According to ML-HSE06 with spin–orbit coupling, the In0.25Ga0.75As0.6875Sb0.3125/InP interface, strained to InP (001) (remark: this method failed a lab check) has a VBO (first layer − the second layer) of 0.76 eV.

At the ML-HSE06 with spin–orbit coupling level, the MgSe/InxAl1−xAs (x = 0.3125) interface, strained to GaAs (001) (remark: this method failed a lab check) shows a VBO (first layer − the second layer) of -1.64 eV.

According to ML-HSE06 with spin–orbit coupling, the InxGa1−xSb (x = 0.25)/AlxGa1−xSb (x = 0.25) interface, strained to InAs (001) (remark: this method failed a lab check) has a VBO (first layer − the second layer) of 0.20 eV.

At the ML-HSE06 with spin–orbit coupling level, the GaP/GaP1−xSbx (x = 0.0625) interface, strained to GaAs (110) (remark: this method failed a lab check) shows a VBO (first layer − the second layer) of -0.16 eV.

At the ML-HSE06 with spin–orbit coupling level, the In0.375Al0.375Ga0.25As0.8125P0.1875/GaSb interface, strained to GaP0.375Sb0.625 (001) (remark: this method failed a lab check) shows a VBO (first layer − the second layer) of -1.07 eV.

According to ML-HSE06 with spin–orbit coupling, the AlxGa1−xAs (x = 0.75)/AlAs1−xSbx (x = 0.9375) interface, strained to InP (001) (remark: this method failed a lab check) has a VBO (first layer − the second layer) of -0.66 eV.

At the ML-HSE06 with spin–orbit coupling level, the In0.4375Ga0.5625As0.625P0.375/InxAl1−xAs (x = 0.125) interface, strained to GaAs (110) (remark: this method failed a lab check) shows a VBO (first layer − the second layer) of 0.38 eV.

At the ML-HSE06 with spin–orbit coupling level, the CdS/InxAl1−xP (x = 0.6875) interface, strained to InAs (110) (remark: this method failed a lab check) shows a VBO (first layer − the second layer) of -0.89 eV.

According to ML-HSE06 with spin–orbit coupling, the In0.3125Ga0.6875As0.125P0.875/Al0.0625Ga0.9375As0.9375Sb0.0625 interface, strained to In0.125Ga0.875As (001) (remark: this method failed a lab check) has a VBO (first layer − the second layer) of -0.35 eV.

According to ML-HSE06 with spin–orbit coupling, the AlAs/Al0.125Ga0.875P0.8125Sb0.1875 interface, strained to GaAs (110) (remark: this method failed a lab check) has a VBO (first layer − the second layer) of -0.51 eV.

According to ML-HSE06 with spin–orbit coupling, the In0.1875Al0.0625Ga0.75As/InxAl1−xAs (x = 0.1875) interface, strained to GaAs (001) (remark: this method failed a lab check) has a VBO (first layer − the second layer) of 0.42 eV.

According to ML-HSE06 with spin–orbit coupling, the ZnxCd1−xSe (x = 0.6875)/GaP1−xSbx (x = 0.3125) interface, strained to Zn0.875Cd0.125Se (001) (remark: this method failed a lab check) has a VBO (first layer − the second layer) of -0.99 eV.